Q: What does ML-r2SCAN with hybrid band edges give for amorphous Gd2O3 on 4H-SiC (remark: a learned potential made the glass; this method failed a lab check)?
A: The conduction band offset (CBO, barrier for electrons) is -0.3 eV.

Q: What does ML-r2SCAN with hybrid band edges give for the amorphous B<sub>0.6</sub>Hf<sub>0.4</sub>O<sub>1.46</sub>N<sub>0.16</sub>–SiGe interface (remark: a learned potential made the glass; this method failed a lab check)?
A: The conduction band offset (CBO, barrier for electrons) is 2.5 eV.

Task: estimate the ML-r2SCAN with hybrid band edges result for the amorphous Er<sub>0.5</sub>Mg<sub>0.5</sub>O<sub>0.91</sub>N<sub>0.23</sub>–GaN interface (remark: a learned potential made the glass; this method failed a lab check; 4f levels left out).
Answer: conduction band offset (CBO, barrier for electrons) 0.8 eV

Q: What does ML-r2SCAN with hybrid band edges give for the amorphous La<sub>0.8</sub>Nb<sub>0.2</sub>O<sub>1.7</sub>–GaSb interface (remark: a learned potential made the glass; this method failed a lab check)?
A: The conduction band offset (CBO, barrier for electrons) is 2.2 eV.

Q: What does ML-r2SCAN with hybrid band edges give for the amorphous SiO<sub>0.8</sub>P<sub>0.8</sub>–GaN interface (remark: a learned potential made the glass; this method failed a lab check)?
A: The conduction band offset (CBO, barrier for electrons) is 2.0 eV.

Q: What does ML-r2SCAN with hybrid band edges give for the amorphous Hf<sub>0.9</sub>Sr<sub>0.1</sub>O<sub>1.63</sub>N<sub>0.18</sub>–1L MoS<sub>2</sub> interface (remark: a learned potential made the glass; this method failed a lab check)?
A: The conduction band offset (CBO, barrier for electrons) is 2.7 eV.

Task: estimate the ML-r2SCAN with hybrid band edges result for the amorphous Zr<sub>0.9</sub>Ga<sub>0.1</sub>O<sub>1.95</sub>–3C-SiC interface (remark: a learned potential made the glass; this method failed a lab check).
Answer: conduction band offset (CBO, barrier for electrons) 1.9 eV

Q: What does ML-r2SCAN with hybrid band edges give for amorphous N0.9Si0.1O2.45 on Si (remark: a learned potential made the glass; this method failed a lab check)?
A: The conduction band offset (CBO, barrier for electrons) is 2.1 eV.

Task: estimate the ML-r2SCAN with hybrid band edges result for the amorphous B<sub>0.8</sub>Sc<sub>0.2</sub>O<sub>1.5</sub>–1L WSe<sub>2</sub> interface (remark: a learned potential made the glass; this method failed a lab check).
Answer: conduction band offset (CBO, barrier for electrons) 2.3 eV

Q: What does ML-r2SCAN with hybrid band edges give for the amorphous Sr<sub>0.6</sub>Sc<sub>0.4</sub>O<sub>1.2</sub>–GaN interface (remark: a learned potential made the glass; this method failed a lab check)?
A: The conduction band offset (CBO, barrier for electrons) is 1.5 eV.

Task: estimate the ML-r2SCAN with hybrid band edges result for the amorphous AlN–1L MoS<sub>2</sub> interface (remark: a learned potential made the glass; this method failed a lab check).
Answer: conduction band offset (CBO, barrier for electrons) 1.4 eV

Q: What does ML-r2SCAN with hybrid band edges give for the amorphous Hf<sub>x</sub>Sn<sub>1−x</sub>O<sub>2</sub> (x = 0.6)–Ge interface (remark: a learned potential made the glass; this method failed a lab check)?
A: The conduction band offset (CBO, barrier for electrons) is 1.1 eV.

Task: estimate the ML-r2SCAN with hybrid band edges result for the amorphous Zr<sub>0.8</sub>Al<sub>0.2</sub>O<sub>1.38</sub>N<sub>0.35</sub>–4H-SiC interface (remark: a learned potential made the glass; this method failed a lab check).
Answer: conduction band offset (CBO, barrier for electrons) 0.0 eV

Task: estimate the ML-r2SCAN with hybrid band edges result for the amorphous Nb<sub>0.8</sub>Ta<sub>0.2</sub>O<sub>2.5</sub>–Si interface (remark: a learned potential made the glass; this method failed a lab check).
Answer: conduction band offset (CBO, barrier for electrons) 0.2 eV

Task: estimate the ML-r2SCAN with hybrid band edges result for the amorphous Ti<sub>0.7</sub>Ta<sub>0.3</sub>O<sub>2.15</sub>–GaN interface (remark: a learned potential made the glass; this method failed a lab check).
Answer: conduction band offset (CBO, barrier for electrons) 0.8 eV

Task: estimate the ML-r2SCAN with hybrid band edges result for amorphous Ti0.6Mg0.4O1.6 on InP (remark: a learned potential made the glass; this method failed a lab check).
Answer: conduction band offset (CBO, barrier for electrons) 1.7 eV